Estimates for ideal, clean interfaces

With ML-predicted r2SCAN+rVV10, we obtain for Tl(0001) deposited on TiAl-terminated Ti$_{3}$AlN(001) (antiperovskite type) (remark: this method has passed no lab check, and failed one on pairs that react) a separation work of 1.56 J/m^2.
With ML-predicted r2SCAN+rVV10, we obtain for a C2/m Pt$_{3}$Si(110)/P6$_{3}$/mmc Tm(0001) junction an ideal work of separation (W$_{sep}$) of 4.68 J/m^2.
Calculations on a Pm$\bar{3}$m YPd$_{3}$(111)/Pmmn Ag$_{3}$Sn(021) junction with ML-predicted r2SCAN+rVV10 yield an ideal work of separation (W$_{sep}$) of 2.54 J/m^2.
Calculations on a P6$_{3}$/mmc Zr(0001)/Pm$\bar{3}$m CsBr(110) junction with ML-predicted r2SCAN+rVV10 (remark: this method failed a lab check: work of separation) yield an ideal work of separation (W$_{sep}$) of 0.64 J/m^2.